Approximate values from a learned model for real and hypothetical materials

When HfN4ThZr (space group Cmc21, orthorhombic) is calculated with ML-rev-vdW-DF2, the predicted VBM–CBM gap is 0.30 eV.
We ran ML-r²SCAN on Hf4InN2 (space group Cmcm, orthorhombic) and found that its elastic shear modulus is 93 GPa.